# Machine-learning estimates for known or invented materials

We ran ML-r2SCAN+rVV10 shifted to the HSE06 gap on monoclinic Cs3KSr5YBr17 (#14) and found that its efficiency of an ideal solar cell 0.5 μm thick by direct absorption is 0.0 %.
We ran ML-r2SCAN shifted to the HSE06 gap on orthorhombic Mg5TiSe4(BSe3)2 (#26) and found that its efficiency of an ideal solar cell 0.5 μm thick by direct absorption is 25.8 %.